Machine-learning estimates (not first-principles results).

C14H10ClNO3S in P-1 by ML-r2SCAN+rVV10 => hole eff. mass 9.5 m₀
NaGeSi2As3 in Pnma by ML-r²SCAN => hole eff. mass 0.78 m₀